Estimated by a model fitted to DFT

At the surrogate r2SCAN+rVV10 level, Im-3m Nb(110) on Fm-3m SnF3(111) (remark: this method failed a lab check: work of separation) shows a work of separation of 1.7 J m-2.

At the surrogate r2SCAN+rVV10 level, SmRh(100) [Pm3̄m] grown on RbI(100) [Fm3̄m] (remark: this method failed a lab check: work of separation) shows a work of separation of 0.57 J m-2.

At the surrogate r2SCAN+rVV10 level, Mo₃Si(110) [Pm3̄n] grown on BaTiO₃(100) [P4mm] (remark: this method failed a lab check: work of separation) shows a work of separation of 2.71 J m-2.

According to surrogate r2SCAN+rVV10, ZrSi₂(021) [Cmcm] grown on Co(100) [Fm3̄m] has a work of separation of 3.92 J m-2.

At the surrogate r2SCAN+rVV10 level, Pm-3m PdCu3(100) on I41/amd YSi2(101) shows a work of separation of 2.88 J m-2.

At the surrogate r2SCAN+rVV10 level, MoO₂(100) [P4₂/mnm] grown on Fe₃Al(100) [Fm3̄m] shows a work of separation of 2.86 J m-2.

According to surrogate r2SCAN+rVV10, Fd-3m ZnGa2O4(110) on I4mm Pb2ZrTiO6(100) [perovskite (110)] has a work of separation of 2.83 J m-2.

At the surrogate r2SCAN+rVV10 level, ScAs(100) [Fm3̄m] grown on Cd(0001) [P6₃/mmc] shows a work of separation of 0.79 J m-2.

According to surrogate r2SCAN+rVV10, P4mm PbTiO3(210) on R-3m RbLaO2(0001) has a work of separation of 0.61 J m-2.

According to surrogate r2SCAN+rVV10, I4/m Nb5Se4(110) on Pm-3m LiTl(100) has a work of separation of 1.14 J m-2.

According to surrogate r2SCAN+rVV10, Lu(0001) [P6₃/mmc] grown on SrF₂(111) [Fm3̄m] (remark: this method failed a lab check: work of separation) has a work of separation of 0.86 J m-2.

According to surrogate r2SCAN+rVV10, ZrSi(111) [Cmcm] grown on WB(001) [I4₁/amd] has a work of separation of 3.39 J m-2.

At the surrogate r2SCAN+rVV10 level, Fddd TiSi2(010) on Fm-3m HfN(100) shows a work of separation of 1.96 J m-2.

At the surrogate r2SCAN+rVV10 level, CdS(0001)A [P6₃mc] grown on CaCd₂P₂(0001) [P3̄m1] shows a work of separation of 0.74 J m-2.

At the surrogate r2SCAN+rVV10 level, Co(0001) [P6₃/mmc] grown on MnTe(0001) [P6₃/mmc] (remark: this method failed a lab check: work of separation) shows a work of separation of 1.43 J m-2.

At the surrogate r2SCAN+rVV10 level, P63/mcm Zr5Si3(10-10) on I4/mmm TaNi2(001) shows a work of separation of 4.44 J m-2.